Estimates for ideal, clean interfaces

With ML-predicted r²SCAN+rVV10, we obtain for F-43m SiGe(110) on C2/m HgCdO2(11-1) a work per unit area to separate the interface into two free surfaces of 1.8 J/m^2.
With ML-predicted r²SCAN+rVV10, we obtain for CaMg₂Bi₂(0001) (P3̄m1) grown on CdTe(111)B (F4̄3m) a work per unit area to separate the interface into two free surfaces of 0.9 J/m^2.
Calculations on P21/c Pd7Se2(10-1) on I41/a CaMoO4(001) with ML-predicted r²SCAN+rVV10 (remark: this method failed a lab check: work of separation) yield a work per unit area to separate the interface into two free surfaces of 0.7 J/m^2.
With ML-predicted r²SCAN+rVV10, we obtain for BaNb₇O₉(001) (P4/mmm) grown on LaSe(100) (Fm3̄m) a work per unit area to separate the interface into two free surfaces of 2.4 J/m^2.
With ML-predicted r²SCAN+rVV10, we obtain for Ni₃B(010) (Pnma) grown on Mo₅Si₃(110) (I4/mcm) a work per unit area to separate the interface into two free surfaces of 5.2 J/m^2.
With ML-predicted r²SCAN+rVV10, we obtain for Ti₃InN(111) (Pm3̄m) grown on PtSe₂(0001) (P3̄m1) a work per unit area to separate the interface into two free surfaces of 1.9 J/m^2.
With ML-predicted r²SCAN+rVV10, we obtain for Co₂FeAl(111) (Fm3̄m) grown on LaB₆(111) (Pm3̄m) a work per unit area to separate the interface into two free surfaces of 2.7 J/m^2.
With ML-predicted r²SCAN+rVV10, we obtain for Pd₂Si(101̄0) (P6̄2m) grown on HgIn(101̄4) (R3̄m) a work per unit area to separate the interface into two free surfaces of 2.1 J/m^2.